Output of a DFT surrogate for materials that may not exist (not calculations)

amorphous Ti oxynitride with 54% N by ML-r²SCAN with HSE06's shift (remark: a learned potential made the glass; this method failed a lab check) => estimated optical band gap (Tauc) 2.8 eV
amorphous Si61B20Ni14Sr5 oxynitride with 62% N by ML-r²SCAN with HSE06's shift (remark: a learned potential made the glass; this method failed a lab check) => estimated optical band gap (Tauc) 4.0 eV
amorphous indium-germanium-arsenic-tellurium (15 at.% In, 11 at.% Ge, 7 at.% As and 67 at.% Te) by ML-r²SCAN with HSE06's shift (remark: a learned potential made the glass; this method failed a lab check) => estimated optical band gap (Tauc) 0.7 eV
amorphous Ti45Co36Pb19 oxide by ML-r²SCAN with HSE06's shift (remark: a learned potential made the glass; this method failed a lab check) => estimated optical band gap (Tauc) 3.6 eV
a-Si-Ga-B-O (cation ratio Si:Ga:B = 60:25:15) by ML-r²SCAN with HSE06's shift (remark: a learned potential made the glass; this method failed a lab check) => estimated optical band gap (Tauc) 5.4 eV
a-Te-Sc-O (cation ratio Te:Sc = 50:50) by ML-r²SCAN with HSE06's shift (remark: a learned potential made the glass; this method failed a lab check) => estimated optical band gap (Tauc) 3.9 eV
a-Sn-Si-In-Zr-O (cation ratio Sn:Si:In:Zr = 47:25:24:4) by ML-r²SCAN with HSE06's shift (remark: a learned potential made the glass; this method failed a lab check) => estimated optical band gap (Tauc) 3.0 eV
a-Al-Mg-Si-P-O (cation ratio Al:Mg:Si:P = 35:34:20:11) by ML-r²SCAN with HSE06's shift (remark: a learned potential made the glass; this method failed a lab check) => estimated optical band gap (Tauc) 5.9 eV
a-Al-Zr-La-Ti-O (cation ratio Al:Zr:La:Ti = 27:25:25:23) by ML-r²SCAN with HSE06's shift (remark: a learned potential made the glass; this method failed a lab check) => estimated optical band gap (Tauc) 4.6 eV
amorphous Al40Li34B18Si8 oxide by ML-r²SCAN with HSE06's shift (remark: a learned potential made the glass; this method failed a lab check) => estimated optical band gap (Tauc) 6.2 eV
a-Si-Ba-Zr-O (cation ratio Si:Ba:Zr = 56:32:12) by ML-r²SCAN with HSE06's shift (remark: a learned potential made the glass; this method failed a lab check) => estimated optical band gap (Tauc) 5.8 eV
a-Hf-Ti-Zr-Sc-O (cation ratio Hf:Ti:Zr:Sc = 57:22:13:8) by ML-r²SCAN with HSE06's shift (remark: a learned potential made the glass; this method failed a lab check) => estimated optical band gap (Tauc) 4.4 eV
a-La-Ti-Ta-O (cation ratio La:Ti:Ta = 71:15:14) by ML-r²SCAN with HSE06's shift (remark: a learned potential made the glass; this method failed a lab check) => estimated optical band gap (Tauc) 4.8 eV
a-Hf20.8Al15.7O60.3N3.2 by ML-r²SCAN with HSE06's shift (remark: a learned potential made the glass; this method failed a lab check) => estimated optical band gap (Tauc) 5.0 eV
amorphous As16Ge17S49Te18 by ML-r²SCAN with HSE06's shift (remark: a learned potential made the glass; this method failed a lab check) => estimated optical band gap (Tauc) 1.5 eV
amorphous Te89Hf11 oxynitride with 6% N by ML-r²SCAN with HSE06's shift (remark: a learned potential made the glass; this method failed a lab check) => estimated optical band gap (Tauc) 3.5 eV